These calculated values have been blurred a little, so none is exact

With approximate HSE06, we obtain for the 1NN complex of La occupying one Hf site with N substituting for O in monoclinic HfO2 (remark: La_Hf–N_O(0) has rearranged away from the named sites; the host may rearrange around La_Hf–N_O(0)) a binding energy of the complex formed via La_Hf(-1) + N_O(+1) → La_Hf–N_O(0) of 0.5 eV.